Values estimated by a neural network (not simulated directly)

ML-r²SCAN+rVV10, averaged at 300 K predicts that Ba8NaAl3GaAg3O16 (space group Pm, No. 6) has an avg. mh* of 4 mₑ.